# Approximate values from a learned model for materials that may not exist (not calculations)

Within ML-r2SCAN+rVV10, amorphous Al71Ta29 oxide (remark: a learned potential made the glass) is found to have a density of 5.1 g/cm³. Within ML-r2SCAN+rVV10, N₁₈H₁₃Br₂Cl (space group I4̄) is found to have a predicted band gap of 4.0 eV. Cs₃K₃Ru₂AuCl₁₅ (space group P1̄) was studied in ML-r2SCAN+rVV10, where its mean electron mass equals 19 electron masses. Within ML-r2SCAN+rVV10, Cd3BaTe4 (space group P-43m) is found to have a mean linear thermal expansion at 300 K of 5 ppm/K. CdPdAs₄O₁₂ (space group P3̄1m) was studied in ML-r2SCAN, where its mean electron mass equals 2.7 electron masses. MgGeAsPIr₂ (space group F4̄3m) was studied in ML-r2SCAN, where its shear modulus equals 26 GPa. Within ML-r2SCAN, the Na_Y–Y_Na double antisite in Na₅Y₄Si₄O₁₆F (space group I4̄) (charge: 0) is found to have an energy to exchange two nearby atoms of 1.4 eV. amorphous Si₀.₅₂Mg₀.₄₈O₀.₈₀₈N₀.₄₇₅ was studied in ML-r2SCAN with HSE06's shift (remark: a learned potential made the glass; this method failed a lab check), where its predicted Tauc gap equals 4.9 eV. Within ML-r2SCAN, CoMg₃Cu (space group Cmmm) is found to have a bulk modulus of 63 GPa. Within an ML model of the study of adsorption in HSE06 (starting from r2SCAN+rVV10's structures), the (010) CaSi₂Se₅ surface (space group Cmce) is found to have an adsorption energy of O by HSE06 of 1.4 eV. Within ML-r2SCAN, YMnNiSi₂ (space group I4̄m2) is found to have a shear modulus of 81 GPa. the (130) Ta₃NaC surface (space group Cmcm) was studied in ML-r2SCAN, where its work function equals 3.6 eV. Within ML-r2SCAN+rVV10 with HSE06 band edges, Ag(100)/1L-h-BN (remark: this method failed a lab check) is found to have an electron barrier of 2.5 eV. amorphous Al₀.₄₁Si₀.₄Y₀.₁₉O₁.₁₇₄N₀.₃₅₁ was studied in an ML model of a learned potential, where its density equals 3.3 g/cm³. the (001) SrCaCu(AsO₄)₂ surface (space group P1̄) was studied in ML-r2SCAN+U, where its ionization potential equals 6.2 eV. Within ML-r2SCAN, Ti3Pd5 on SiGe(001) is found to have an interface energy of 0.0 J/m². Within ML-HSE06, on the structure from r2SCAN+U, SrTi(CO₃)₂ (space group R3̄c) is found to have an electronic permittivity of 3.1. Ca₁₇Zr₂Ir₃Pd₃ (space group Immm) was studied in ML-r2SCAN, where its energy of formation equals -0.3 eV per atom. the (110) Li₂BeGeO₄ surface (space group Pc) was studied in ML-r2SCAN, where its ionization potential equals 6.5 eV. Within ML-r2SCAN, Sr₃ZnSb₂O₉ (space group P3̄m1) is found to have a hole mass of 1.8 m_e. Within ML-r2SCAN, a neutral vacant copper site in CuAlSSe (space group P4/nmm) (Cu-rich) is found to have a defect formation energy of -0.1 eV. Within ML-HSE06 + SOC, the interface of MgTe₀.₃₇₅Se₀.₆₂₅ with InAs, (001) orientation, at the in-plane lattice constant of In₀.₉₃₇₅Ga₀.₀₆₂₅P (remark: this method failed a lab check) is found to have an electron barrier from the first layer into the second of -1.3 eV. Y₂RuO₅ (space group C2/c) was studied in ML-r2SCAN (remark: without LO-TO splitting), where its top optical phonon equals 717 cm⁻¹. the (112) Y₄Zr₉Ti₃Pt₄ surface (space group I4mm) was studied in ML-r2SCAN, where its surface energy equals 1.6 J/m². Magnesium replacing antimony in RuSb₂ (ruthenium diantimonide) (space group Pnnm) (in the growth that favours it most) was studied in ML-r2SCAN with HSE06 band edges (remark: further charges may be stable), where its formation energy with Fermi level in mid gap equals 1.7 eV. Within an ML model of the study of adsorption in HSE06 (starting from r2SCAN's structures), the (100) Bi₂Fe₄S₉ surface (space group Pbam) is found to have an adsorption energy of H by HSE06 of -0.2 eV. Within ML-HSEsol, Ra₅Nb₄O₁₅ (space group P3̄m1) (remark: without LO-TO splitting) is found to have a top optical phonon of 856 cm⁻¹. Im-3m K(100) on P4/nmm BaHI(001) was studied in ML-r2SCAN+rVV10 with HSE06 band edges (remark: this method failed a lab check), where its electron barrier equals 0.0 eV. an amorphous SiO₂–HfO₂ dielectric stack incorporating a layer of Dy–Ho–O with cation fractions of 50% Dy and 50% Ho was studied in ML-r2SCAN (remark: a learned potential made the glass; this method failed a lab check; the HfO2 is largely crystalline), where its threshold shift equals -0.36 V. Within ML-r2SCAN with HSE06's shift, amorphous W₀.₇₇Hf₀.₂₃O₀.₄₆N₁.₅₄ (remark: a learned potential made the glass; this method failed a lab check) is found to have a predicted Tauc gap of 2.7 eV. Within ML-r2SCAN, the (001) Sr₃ZnHf₄O₁₂ surface (space group P4/mmm) is found to have a surface energy of 1.2 J/m². Within ML-r2SCAN, Ag₂MoO₄ (silver molybdate) (space group P1̄) is found to have a bulk modulus of 58 GPa.